# Machine-learning estimates for known or invented materials

ML-r2SCAN+rVV10 with HSE06 band edges gives the Mo(100)/single-layer Bi2Te3 junction (remark: this method failed a lab check) a barrier height Φ_Bn of -0.63 eV.

ML-r2SCAN+rVV10 with HSE06 band edges gives the HfN(100)/single-layer WSSe (S side down) junction (remark: this method failed a lab check) a barrier height Φ_Bn of 0.37 eV.

ML-r2SCAN+rVV10 with HSE06 band edges gives the NiSi2(111)/single-layer h-BN junction (remark: this method failed a lab check) a barrier height Φ_Bn of 3.20 eV.

ML-r2SCAN+rVV10 with HSE06 band edges gives the Ti2CCl2/single-layer BiOBr junction (remark: this method failed a lab check) a barrier height Φ_Bn of -0.09 eV.

ML-r2SCAN+rVV10 with HSE06 band edges predicts that the Cu(110)/single-layer WSSe (Se side down) junction (remark: this method failed a lab check) has a barrier height Φ_Bn of 0.76 eV.

ML-r2SCAN+rVV10 with HSE06 band edges gives the WSi2(110)/single-layer α-In2Se3 (tetrahedral In down) junction (remark: this method failed a lab check) a barrier height Φ_Bn of 0.15 eV.

ML-r2SCAN+rVV10 with HSE06 band edges predicts that monolayer WS2 on Fe(110) (remark: this method failed a lab check) has a barrier height Φ_Bn of 0.78 eV.

ML-r2SCAN+rVV10 with HSE06 band edges predicts that the Mo(110)/single-layer SnS junction (remark: this method failed a lab check) has a barrier height Φ_Bn of 0.88 eV.

ML-r2SCAN+rVV10 with HSE06 band edges predicts that the Al(110)/single-layer TiS3 junction (remark: this method failed a lab check) has a barrier height Φ_Bn of 0.12 eV.

ML-r2SCAN+rVV10 with HSE06 band edges gives the Pt(111)/single-layer HfSe2 junction (remark: this method failed a lab check) a barrier height Φ_Bn of 0.49 eV.

ML-r2SCAN+rVV10 with HSE06 band edges predicts that the Tl(0001)/single-layer ZrS3 junction (remark: this method failed a lab check) has a barrier height Φ_Bn of 0.04 eV.

ML-r2SCAN+rVV10 with HSE06 band edges predicts that the TiN(110)/single-layer ZrS2 junction (remark: this method failed a lab check) has a barrier height Φ_Bn of 0.32 eV.

ML-r2SCAN+rVV10 with HSE06 band edges predicts that the As(01-12)/single-layer MoS2 junction (remark: this method failed a lab check) has a barrier height Φ_Bn of 0.40 eV.

ML-r2SCAN+rVV10 with HSE06 band edges gives the RhTe2/single-layer PdSe2 junction (remark: this method failed a lab check) a barrier height Φ_Bn of 1.22 eV.

ML-r2SCAN+rVV10 with HSE06 band edges gives the Ta2Se/single-layer WSi2N4 junction (remark: this method failed a lab check) a barrier height Φ_Bn of 0.84 eV.

ML-r2SCAN+rVV10 with HSE06 band edges gives the Ru(0001)/single-layer Sb2Te3 junction (remark: this method failed a lab check) a barrier height Φ_Bn of -0.26 eV.

ML-r2SCAN+rVV10 with HSE06 band edges predicts that the Ag(100)/single-layer WSSe (S side down) junction (remark: this method failed a lab check) has a barrier height Φ_Bn of 0.39 eV.

ML-r2SCAN+rVV10 with HSE06 band edges gives the Pt(100)/single-layer ZrS3 junction (remark: this method failed a lab check) a barrier height Φ_Bn of 0.35 eV.

ML-r2SCAN+rVV10 with HSE06 band edges predicts that monolayer Bi2Se3 on Pd(100) (remark: this method failed a lab check) has a barrier height Φ_Bn of -0.47 eV.

ML-r2SCAN+rVV10 with HSE06 band edges predicts that the Cu3Au(111)/single-layer TiS3 junction (remark: this method failed a lab check) has a barrier height Φ_Bn of 0.19 eV.

ML-r2SCAN+rVV10 with HSE06 band edges predicts that the TiN(100)/single-layer WSSe (S side down) junction (remark: this method failed a lab check) has a barrier height Φ_Bn of 0.13 eV.

ML-r2SCAN+rVV10 with HSE06 band edges predicts that monolayer GeS on Cu(100) (remark: this method failed a lab check) has a barrier height Φ_Bn of 0.87 eV.

ML-r2SCAN+rVV10 with HSE06 band edges predicts that monolayer PbI2 on Au(100) (remark: this method failed a lab check) has a barrier height Φ_Bn of 0.24 eV.

ML-r2SCAN+rVV10 with HSE06 band edges predicts that the Pd(111)/single-layer ZrS2 junction (remark: this method failed a lab check) has a barrier height Φ_Bn of 0.62 eV.

ML-r2SCAN+rVV10 with HSE06 band edges predicts that the Ca2N/single-layer BiOBr junction (remark: this method failed a lab check) has a barrier height Φ_Bn of -0.67 eV.

ML-r2SCAN+rVV10 with HSE06 band edges predicts that the ZrSiS/single-layer MoSe2 junction (remark: this method failed a lab check) has a barrier height Φ_Bn of 1.06 eV.

ML-r2SCAN+rVV10 with HSE06 band edges predicts that the Cd(10-10)/single-layer GaSe junction (remark: this method failed a lab check) has a barrier height Φ_Bn of 0.73 eV.

ML-r2SCAN+rVV10 with HSE06 band edges gives the Ir(111)/single-layer PtS2 junction (remark: this method failed a lab check) a barrier height Φ_Bn of 1.27 eV.

ML-r2SCAN+rVV10 with HSE06 band edges gives monolayer MoSe2 on RuO2(110) (remark: this method failed a lab check) a barrier height Φ_Bn of 1.40 eV.

ML-r2SCAN+rVV10 with HSE06 band edges predicts that the IrTe2/single-layer MoS2 junction (remark: this method failed a lab check) has a barrier height Φ_Bn of 0.79 eV.

ML-r2SCAN+rVV10 with HSE06 band edges gives the Sb(0001)/single-layer GeS junction (remark: this method failed a lab check) a barrier height Φ_Bn of 1.16 eV.

ML-r2SCAN+rVV10 with HSE06 band edges predicts that the Bi(0001)/single-layer GaTe junction (remark: this method failed a lab check) has a barrier height Φ_Bn of 0.44 eV.